Within ML-r²SCAN, the Co2MoV8 (601) surface (C2/m, no. 12) is found to have a work function of 4.07 eV.
Within ML-r²SCAN, the (01-15) surface of Ta2Ti2VRu3Pb (R-3m) is found to have a work function of 4.05 eV.
Within ML-r²SCAN, the AgCuAl10Nb2 (101) surface (C2/m, no. 12) is found to have a work function of 4.34 eV.
The (01-12) surface of SnSi4Te4Se (R3m) was studied in ML-r2SCAN+rVV10, where its work function equals 4.44 eV.
the Sr3La (0001) surface (P6_3/mmc, no. 194) was studied in ML-PBEsol, where its work function equals 2.89 eV.
The (001) surface of Zr5S4 (P21/c) was studied in ML-r2SCAN+rVV10, where its work function equals 3.50 eV.
Within ML-r²SCAN, the (20-21) surface of LiTmSn (P63mc) is found to have a work function of 3.49 eV.
the InRh5Y6 (112) surface (Immm, no. 71) was studied in ML-r2SCAN+rVV10, where its work function equals 3.45 eV.